Approximate values from a learned model for possibly hypothetical materials (not calculations).

ML-r2SCAN+rVV10 run on Zn3WN4 [P-1, No. 2] finished: estimated energy band gap = 2.2 eV
ML-r2SCAN run on VFe4CoSi2 [R3m] finished: estimated energy band gap = 0.0 eV
ML-r2SCAN+rVV10 run on Na2PbSnCl6 [R3, No. 146] finished: estimated energy band gap = 3.7 eV
ML-r2SCAN run on SrCu2As4 [Fddd] finished: estimated energy band gap = 0.0 eV
ML-optB86b-vdW run on CaTe2 [Pa-3] finished: estimated energy band gap = 1.5 eV
ML-r2SCAN+U run on TlRb5ZnFeO5 [Cm, No. 8] finished: estimated energy band gap = 1.5 eV
ML-r2SCAN run on LiBa4AuO6 [Cmcm, No. 63] finished: estimated energy band gap = 2.4 eV
ML-r2SCAN run on ZrVSn6Rh9 [I-42d, No. 122] finished: estimated energy band gap = 0.0 eV
ML-r2SCAN+rVV10 run on NaAuGa2Te4 [P1, No. 1] finished: estimated energy band gap = 1.2 eV
ML-r2SCAN+rVV10 run on Tl3AmS3 [P21/m] finished: estimated energy band gap = 0.0 eV
ML-r2SCAN+rVV10 run on NaMgPS4 [I-4, No. 82] finished: estimated energy band gap = 3.3 eV
ML-r2SCAN+rVV10 run on CdZrN2 [P41212] finished: estimated energy band gap = 1.8 eV